These calculated values have been blurred a little, so none is exact.

At the approximate r²SCAN+rVV10 with HSE06 band edges level, the E_c(C) - E_c(Cu2ZnSiTe4) for Fd-3m C(110) on I-42m Cu2ZnSiTe4(110) is about 3.22 eV.
What does approximate r²SCAN+rVV10 with HSE06 band edges give for the E_v(Sb2Te2Se) - E_v(WS2) of the 2D heterostructure WS2/Sb2Te2Se (remark: this method failed a lab check: barrier for holes)? about 0.7 eV.
In the case of Ga- or In-site Zn at the In0.5Ga0.5As-on-InP(001) interface (impurity sheet density 1.43×10¹⁴ cm⁻²), the energy change on moving the impurity from the main interface site to the Ga site in the second atomic layer of In0.5Ga0.5As from approximate r²SCAN is 0.03 eV.
Question: For sample 3 of the Si/amorphous Mo0.33Si0.67 junction with Si replaced by Al at site 1 of the film (neighbour shell of 2 Mo and 2 Si), what is the segregation energy ΔE_seg vs. bulk in approximate HSE06 with spin–orbit coupling? Answer: -1.76 eV.
For Ir deposited on Al2O3 (remark: a learned potential made the glass), approximate r²SCAN gives the unrelaxed W_sep as about 1.32 J/m2.
Going by approximate r²SCAN+rVV10 with HSE06 band edges, the E_c(Cu2ZnGeS4) - E_c(YN) for the Cu2ZnGeS4 (001) [I-42m]/YN (100) [Fm-3m] heterojunction should be -0.11 eV.
The interface segregation energy with respect to a bulk-like site in In0.5Ga0.5P obtained with approximate r²SCAN for As- or P-site Sb at the In0.5Ga0.5P-on-GaAs(001) interface (impurity sheet density 1.56×10¹⁴ cm⁻²) is about -0.17 eV.
Note that the approximate r²SCAN interface segregation energy with respect to a bulk-like site in Si0.75Ge0.25 for the copper interstitial defect at the interface formed by Si0.75Ge0.25 on the (110) face of silicon (impurity sheet density 0.6×10¹⁴ cm⁻²) (remark: the alloy is an ordered stand-in) is -0.05 eV.
Checked the approximate r²SCAN interface segregation energy with respect to a bulk-like site in In0.5Ga0.5As for oxygen substituted for arsenic at the interface of In0.5Al0.5As grown on In0.5Ga0.5As(001) (impurity sheet density 1.44×10¹⁴ cm⁻²) and got -1.12 eV.
